Estimated by a model fitted to DFT

bixbyite In₂O₃, gallium-on-indium substitution complexed with a carbon-on-indium substitution; estimated hybrid DFT (HSE06); binding energy (positive if they attract) (Fermi level at mid-gap) 0.33 eV
4H-SiC [P63mc], P on Si's site next to interstitial Co; ML-predicted hybrid DFT (HSE06); binding energy (positive if they attract) (P_Si(+1) + Co_i(+1) → P_Si–Co_i(+2)) -0.53 eV
C [Fd-3m], Pt on C's site next to interstitial N; estimated hybrid DFT (HSE06); binding energy (positive if they attract) (Pt_C(-1) + N_i(0) → Pt_C–N_i(-1)) 3.19 eV
diamond cubic Si [Fd3̄m], vanadium on a lattice site complexed with tin on a lattice site; ML-predicted hybrid DFT (HSE06); binding energy (positive if they attract) (Sn_Si(0) + vanadium_Si(0) → Sn_Si–vanadium_Si(0)) 0.2 eV